According to ML-r2SCAN+rVV10 with HSE06 band edges, a film of cubic Nb(110) on orthorhombic Mg2PN3(100) (remark: this method failed a lab check) has a Schottky barrier height for electrons of 2.54 eV.

According to ML-r2SCAN0, Ca2LaFe2GaO8 (Pm) has an ε(0) of 22.3.